Crystal & Symmetry & Functional & 550 nm reflectance [%] \\
\hline
tetragonal Rh$_{6}$NiPdY$_{2}$ & P4mm, No. 99 & ML-r²SCAN & 64.2 \\
orthorhombic BiPd$_{5}$Nb$_{6}$ & Immm, No. 71 & ML-r²SCAN & 58.8 \\
cubic GaCuFeSc & F-43m, No. 216 & ML-r²SCAN & 47.2 \\
orthorhombic Al$_{2}$ZrSr & Pmma, No. 51 & ML-r²SCAN & 53.6 \\
tetragonal Pt$_{2}$Mg$_{2}$Ni & I4/mmm, No. 139 & ML-r²SCAN & 60.4 \\
AlFe9Ir6Ru3 & C2 & ML-r²SCAN & 62.3 \\
Mg7Zr4Al7PdPt & P4/nmm & ML-r²SCAN & 58.9 \\
orthorhombic In$_{3}$Zn$_{2}$Nd$_{2}$ & Cmcm, No. 63 & ML-r²SCAN & 55.3 \\
Ag5In2Dy4 & C2/m & ML-r²SCAN & 54.1 \\
rhombohedral Pt$_{3}$GaRh$_{4}$ & R3, No. 146 & ML-r²SCAN & 71.8 \\
orthorhombic Be$_{3}$Nb$_{5}$ & Cmmm, No. 65 & ML-r²SCAN & 55.9 \\
orthorhombic Zn$_{2}$Ni & Cmcm, No. 63 & ML-r²SCAN & 49.7 \\